ML-r2SCAN+rVV10 with HSE06 band edges predicts that SrMg2As2 (0001) (P-3m1) covered by NiSb (0001) (P6_3/mmc) (remark: this method failed a lab check) has an n-type Schottky barrier height of 0.76 eV.

ML-HSE06 predicts that As4S5 in P21/m has a high-frequency relative permittivity of 5.88.